Estimated by a model fitted to DFT

## BN (space group F-43m), Sb on B's site next to interstitial Cr
estimated HSE results
binding energy E_b for (Sb_B–Cr_i)•••• from Sb_B•• + Cr_i•• (isolated defects minus complex): -2.28 eV

## diamond cubic Si (space group Fd-3m), As on Si's site next to Pd on Si's site
ML-estimated HSE results
binding energy E_b for (As_Si–Pd_Si)′ from As_Si• + Pd_Si′ + e⁻ (isolated defects minus complex): 0.89 eV

## anatase TiO2 (space group #141), Fe–N defect pair (Fe_Ti–N_O)
ML-predicted HSE results
binding energy E_b for (Fe_Ti–N_O)′′′ from Fe_Ti′′ + N_O′ (isolated defects minus complex): -0.16 eV

## CuAu-type In0.5Ga0.5As, Ca–C defect pair (Ca_In–C_i), ordered alloy
ML-HSE results
binding energy E_b for (Ca_In–C_i)• from Ca_In′ + C_i•• (isolated defects minus complex): 1.01 eV

## zinc-blende InP (space group #216), Sb–O defect pair (Sb_In–O_i)
surrogate HSE results
binding energy E_b for (Sb_In–O_i)× from Sb_In• + O_i× + e⁻ (isolated defects minus complex): 0.16 eV

## zircon-type HfSiO4, Ga–I defect pair (Ga_Si–I_O)
estimated HSE results
binding energy E_b for (Ga_Si–I_O)× from Ga_Si′ + I_O• (isolated defects minus complex): 1.04 eV

## wurtzite GaN (space group P63mc), vacancy of N next to interstitial Ga
ML-predicted HSE results
binding energy E_b for (V_N–Ga_i)••• from V_N• + Ga_i•• (isolated defects minus complex): 1.27 eV

## wurtzite ZnO, Mg–C defect pair (Mg_Zn–C_i)
ML-HSE results
binding energy E_b for (Mg_Zn–C_i)•• from Mg_Zn× + C_i•• (isolated defects minus complex): 0.07 eV

## zircon (ZrSiO4), Ga–Ti defect pair (Ga_Si–Ti_Si)
ML-HSE results
binding energy E_b for (Ga_Si–Ti_Si)′ from Ga_Si′ + Ti_Si× (isolated defects minus complex): 0.04 eV

## corundum (Al2O3), Re–Sc defect pair (Re_Al–Sc_Al)
ML-estimated HSE results
binding energy E_b for (Re_Al–Sc_Al)′′ from Re_Al′′ + Sc_Al× (isolated defects minus complex): 0.79 eV

## InGaZnO4 (space group #10), B–Mn defect pair (B_In–Mn_i), ordered alloy
ML-HSE results
binding energy E_b for Fermi energy at the valence band edge (isolated defects minus complex): 1.4 eV

## monoclinic HfO2, Fe–vacancy defect pair (Fe_Hf–V_O)
ML-estimated HSE results
binding energy E_b for Fermi level at the host's own trapped hole's level (isolated defects minus complex): -0.1 eV